Machine-learning estimates, not calculations

| compound | space group | system | theory | migration barrier [eV] |
|---|---|---|---|---|
| HfO2 | Pca21 | interstitial Ni [+1], polar orthorhombic | ML-estimated HSE06 | 1.7 |